Within ML-r2SCAN, an amorphous SiO2–HfO2 dielectric stack incorporating a layer of Rb–Mg–O with cation fractions of 50% Rb and 50% Mg (remark: a learned potential made the glass; this method failed a lab check; the HfO2 is largely crystalline) is found to have a threshold voltage shift of -1.316 V. Within ML-r2SCAN, an amorphous SiO2–HfO2 dielectric stack incorporating a layer of Be–Ge–O with cation fractions of 75% Be and 25% Ge (remark: a learned potential made the glass; this method failed a lab check; the HfO2 is largely crystalline) is found to have a threshold voltage shift of 0.133 V. Within ML-r2SCAN, an amorphous SiO2–HfO2 dielectric stack incorporating a layer of U–Ho–O with cation fractions of 75% U and 25% Ho (remark: a learned potential made the glass; this method failed a lab check; the HfO2 is largely crystalline) is found to have a threshold voltage shift of -0.172 V. amorphous SiO2/HfO2 with an oxide layer of 75% Nb and 25% Ce was studied in ML-r2SCAN (remark: a learned potential made the glass; this method failed a lab check; the HfO2 is largely crystalline), where its threshold voltage shift equals -0.384 V. Within ML-r2SCAN, an amorphous SiO2–HfO2 dielectric stack incorporating a layer of Ra–Te–O with cation fractions of 75% Ra and 25% Te (remark: a learned potential made the glass; this method failed a lab check; the HfO2 is largely crystalline) is found to have a threshold voltage shift of -1.173 V. a-SiO2/a-HfO2 (oxide layer: 50% Be + 50% V, 3.6×10¹⁴ cations/cm²) was studied in ML-r2SCAN (remark: a learned potential made the glass; this method failed a lab check; the HfO2 is largely crystalline), where its threshold voltage shift equals -0.007 V. an amorphous SiO2–HfO2 dielectric stack incorporating a layer of Mg–Rb–O with cation fractions of 50% Mg and 50% Rb was studied in ML-r2SCAN (remark: a learned potential made the glass; this method failed a lab check; the HfO2 is largely crystalline), where its threshold voltage shift equals -1.282 V. an amorphous SiO2–HfO2 dielectric stack incorporating a layer of Ag–Nd–O with cation fractions of 50% Ag and 50% Nd was studied in ML-r2SCAN (remark: a learned potential made the glass; this method failed a lab check; the HfO2 is largely crystalline), where its threshold voltage shift equals -0.855 V. an amorphous SiO2–HfO2 dielectric stack incorporating a layer of Ba–Th–O with cation fractions of 75% Ba and 25% Th was studied in ML-r2SCAN (remark: a learned potential made the glass; this method failed a lab check; the HfO2 is largely crystalline), where its threshold voltage shift equals -1.148 V. amorphous SiO2/HfO2 with a dipole layer of Po oxide (3.6×10¹⁴ cations/cm²) was studied in ML-r2SCAN (remark: a learned potential made the glass; this method failed a lab check; the HfO2 is largely crystalline), where its threshold voltage shift equals -0.844 V. amorphous SiO2/HfO2 with an oxide layer of 75% Ga and 25% Ca was studied in ML-r2SCAN (remark: a learned potential made the glass; this method failed a lab check; the HfO2 is largely crystalline), where its threshold voltage shift equals -0.215 V. an amorphous SiO2–HfO2 dielectric stack incorporating a layer of Tl–Sc–O with cation fractions of 75% Tl and 25% Sc was studied in ML-r2SCAN (remark: a learned potential made the glass; this method failed a lab check; the HfO2 is largely crystalline), where its threshold voltage shift equals -1.001 V. an amorphous SiO2–HfO2 dielectric stack incorporating a layer of U–La–O with cation fractions of 75% U and 25% La was studied in ML-r2SCAN (remark: a learned potential made the glass; this method failed a lab check; the HfO2 is largely crystalline), where its threshold voltage shift equals -0.266 V. SiO2/HfO2 (amorphous, dipole layer: Be oxide) was studied in ML-r2SCAN (remark: a learned potential made the glass; this method failed a lab check; the HfO2 is largely crystalline), where its threshold voltage shift equals 0.054 V. Within ML-r2SCAN, an amorphous SiO2–HfO2 dielectric stack incorporating a layer of Li–Ca–O with cation fractions of 75% Li and 25% Ca (remark: a learned potential made the glass; this method failed a lab check; the HfO2 is largely crystalline) is found to have a threshold voltage shift of -0.852 V. an amorphous SiO2–HfO2 dielectric stack incorporating a layer of Ac–Nb–O with cation fractions of 75% Ac and 25% Nb was studied in ML-r2SCAN (remark: a learned potential made the glass; this method failed a lab check; the HfO2 is largely crystalline), where its threshold voltage shift equals -0.502 V.